# Learned estimates of DFT results for known or invented materials

Within ML-r2SCAN, the (012) surface of LaLuTi2O7 (P21) is found to have a valence band maximum below the vacuum level of 6.4 eV.
Within ML-HSE06, SnNb4Se8 (C2/m, no. 12) is found to have an estimated energy band gap of 0.0 eV.
Within ML-r2SCAN, WSeO6 (R-3, no. 148) (300 K) is found to have a κ_L (isotopically pure) of 20 W/(m K).
LiPbBr3(100) surface (Pnma, no. 62) was studied in ML-r2SCAN, where its E_surf equals 0.2 J/m^2.
A F monovacancy in zinc nitride fluoride (Zn2NF) (Pna21, no. 33) was studied in ML-DD-RSH-CAM (remark: further charges may be stable), where its (0/−1) defect level above the top of the valence band equals 3.8 eV.
N on the O site in C16H16O5S (P-1, no. 2) was studied in ML-DD-RSH-CAM (remark: further charges may be stable), where its (+1/0) defect level above the top of the valence band equals 1.1 eV.
Within ML-HSE06, the (010) face of zinc telluride (ZnTe) (Pnma, no. 62) (from the bulk band edges) is found to have a valence band maximum below the vacuum level of 5.4 eV.
Ag2MgSiSe4 (P2221, no. 17) was studied in ML-r2SCAN, where its electron effective mass m* equals 0.19 m_e.
Na7O2I3 (P-4) was studied in ML-r2SCAN, where its electron effective mass m* equals 0.3 m_e.
Within ML-r²SCAN with HSE06 band edges, a Ba monovacancy in Ba2LaMnSe3F2 (P4/nmm, no. 129) (at the chemical potential limit most favorable to the defect) (remark: further charges may be stable) is found to have a formation energy with the Fermi level at midgap of 0.5 eV.
Ni7Sn2SiAs2 (I4/mmm) was studied in ML-r2SCAN, where its ω_p equals 4.3 eV.
Within ML-r2SCAN, CsRbAgIn3Se6 (C2/c, no. 15) is found to have an enthalpy of formation of -0.9 eV atom⁻¹.